Rough figures, taken from calculations and perturbed at random.

We consider vanadium migration by the vacancy mechanism in Ir (Fm-3m, fcc, on Ir's site, paired with a vacancy of Ir), for which the approximate r2SCAN energy at the top of the highest solute-atom jump is about 2.8 eV.
The conduction band discontinuity ΔEc (positive if higher in SnSb2Te4) that approximate r2SCAN+rVV10 with HSE06 band edges assigns to SnSb2Te4/In2Se3-oct bilayer (remark: unreliable, as it has next to no gap) is about 0.8 eV.
The approximate HSE06 result for the binding energy of the complex (neutral defects, > 0 is attractive) of F on N's site next to Ge on Ga's site in wurtzite GaN (P63mc) is about 0.96 eV.
Entry for Cu as an interstitial at the interface of GaAs on Ge(110) (1.46×10¹⁴ per cm²) (remark: another sort of site lies lower): approximate HSE06 ΔE_seg (bulk Ge → interface) = 0.01 eV.
Within the approximate HSE06 approximation, the binding energy of the complex (Fermi level at the host's own trapped hole's level, > 0 is attractive) for Ca on Hf's site next to Sr on Hf's site in monoclinic HfO2 (P21/c) (remark: the host may rearrange around Ca_Hf–Sr_Hf(0); the host may rearrange around Ca_Hf(0); the host may rearrange around Sr_Hf(+2)) takes the value about -0.26 eV.
What does approximate r2SCAN give for the transition level ε(+/0) measured from the VBM of N on O's site next to a vacancy of Y in cubic Y2O3 (Ia-3)? 1.78 eV.
The segregation energy relative to the bulk for the indium dopant replacing silicon at site 1 of atomic plane 4 (coordinated by 4 Si) at the interface between silicon and amorphous Co0.50Si0.50, sample 1, according to approximate r2SCAN (Ansatz, on VASP's structure, spin orbit: False), is -0.68 eV.
The lowest energy found at a separation of 4.54 Å relative to the nearest-neighbor pair (charge state 0) obtained with approximate r2SCAN for an Al-for-Ga substitution next to a P-for-N substitution (Al_Ga–P_N) in GaN is -0.29 eV.
Next is substitutional Al on Si site 1 (1 Ti and 4 Si neighbors) in layer 2 of the a-Ti0.50Si0.50/Si interface (sample 7), where approximate HSE06+SOC puts the segregation energy relative to the bulk at -1.04 eV.
The Em (3D) that approximate HSE06 assigns to vacancy-assisted diffusion of substitutional Se on As sites in zincblende BAs (F-43m, q=0) (remark: In r2SCAN the search met a form with two or more host atoms on other elements' sites, 4.9 eV under the path's top; The r2SCAN search in 64 sites also met a path whose top is at only about 6.1 eV; The program warned of unstable_filling at the lowest form or on the highest hop, so an electronic state may not be the lowest; At the highest saddle the closed shell isn't the lowest electronic state) is 7.0 eV.
For the conduction band discontinuity ΔEc (positive if higher in LaOBr) for LaOBr on arsenene, the approximate r2SCAN+rVV10 with HSE06 band edges value is 1.61 eV.
